compound  symmetry  system  method  remark  (1−/0) thermodynamic transition level above the valence band edge [eV]
KSbSe$_2$  C2/c  selenium monovacancy  ML-r²SCAN with HSE06 band edges  further charges may be stable  1.42
CaO$_2$  C2/c  nitrogen on the oxygen site  ML-HSE06  further charges may be stable  2.97
Sr$_2$GeO$_4$  P2$_1$/c  vanadium on the germanium site  ML-r²SCAN with HSE06 band edges  further charges may be stable  4.84
Pb2(SmO3)Br  P321  interstitial Br  ML-r²SCAN with HSE06 band edges  further charges may be stable; 4f levels left out  1.06
Bi$_2$BaO$_6$  P$\bar{3}$1m  oxygen monovacancy  ML-DD-RSH-CAM  further charges may be stable  3.69
SiSe$_2$  I$\bar{4}$2d  oxygen on the selenium site  ML-r²SCAN with HSE06 band edges  further charges may be stable  2.82
InTbSiO$_5$  P$\bar{1}$  terbium monovacancy  ML-r²SCAN with HSE06 band edges  further charges may be stable; 4f levels left out  1.54
Pb$_6$TeO$_6$F$_6$  R$\bar{3}$  magnesium on the lead site  ML-r²SCAN with HSE06 band edges  further charges may be stable  3.64
MgGeAsP  Cc  niobium on the germanium site  ML-HSE06  further charges may be stable  1.52
SnCdCu$_2$Se$_2$S$_2$  C2  platinum on the cadmium site  ML-HSE06  further charges may be stable  0.65
Mg$_2$P$_2$O$_7$·2H$_2$O  P$\bar{1}$  hydrogen monovacancy  ML-HSE06  further charges may be stable  1.85
Bi$_2$Mg$_2$Sr  P$\bar{3}$m1  lead on the bismuth site  ML-r²SCAN+rVV10 with HSE06 band edges  further charges may be stable  0.04
WBe$_3$N$_4$  Pmn2$_1$  carbon on the nitrogen site  ML-HSE06  further charges may be stable  1.20
SnPbAg$_2$Se$_4$  I$\bar{4}$  silver monovacancy  ML-r²SCAN with HSE06 band edges  further charges may be stable  0.02
LaY7O12  C2/c  Zr on La's site  ML-HSE06  further charges may be stable  5.36
Zn2GeSiH4  I-4  O on H's site  ML-r²SCAN with HSE06 band edges  further charges may be stable  1.58